MgLa4Si3O13 [P63], (10-10) surface, from the bulk band edges | ML-HSE06 | E_vac − E_CBM: 1.04 eV